Learned estimates of DFT results for real and hypothetical materials

ML-DFT-r2SCAN run on Gd2Pd2In (space group P4/mbm) finished: ε_2^inter(5 eV) = 6.82